Estimates, from a fitted model

compound | ML-estimated band gap [electronvolts]
Cs3In2Br7.65Cl1.35 | 3.59
Cu2Nb2O7 (copper niobium oxide) | 2.49
K6Ge4Se11 | 2.14
K2Al2SiS6 | 3.98
Sr3N0.92O0.06Sb0.8As0.2 | 1.14
Cs2Na0.85Ag0.15BiCl6 (Fm-3m, #225) | 2.89
AgLa3S5 (silver lanthanum sulfide) | 2.27
SrHgSiSe4 | 2.59
SmNb0.85Sb0.15O4 | 4.47
AgBr0.04I0.96 | 2.69
Sr4Ge15N8 | 1.25
Mo1.6W0.4Se4 (molybdenum tungsten selenide) | 1.54
BaAg2Te2 (barium silver telluride) | 1.48
EuIr3.8Rh0.2In2Ge4 | 0.24
Fe0.37Ni0.63Se | 0.30
Zn1.2Co1.8O4 | 1.89
Ag2SnH2Cl4O | 3.27
Rb3BiH6 (rubidium bismuth hydride) | 2.44
K0.1Na0.9PrP2S6 | 2.84
B0.43Ga1.57O3 | 5.13
Cu2Zn0.92Sn1.08S1.68Se2.32 | 1.19
Li9MgAl3F20 (lithium magnesium aluminum fluoride) | 11.52
MgGeN1.98O0.02 | 4.11
Sr(SbS2)2 | 1.78
BaScTlS3 (barium scandium thallium sulfide) | 2.07
Ag8GeO6 | 1.47
Tl2GeSrS4 | 2.39
EuGe2Se5 | 1.93
TiO1.92S0.08 | 2.80
NdAgSeO | 2.20
CsK5O3 (cesium potassium oxide) | 2.60
KErHgTe3 (potassium erbium mercury telluride) | 1.62